the interface between PtTe2 and AlGaAs2 (001) was studied in ML-r2SCAN with HSE06 band edges (remark: this method failed a lab check), where its n-type Schottky barrier equals 1.10 eV. VCoSi on AlGaN2(000-1) was studied in ML-r2SCAN with HSE06 band edges (remark: this method failed a lab check), where its n-type Schottky barrier equals 1.89 eV.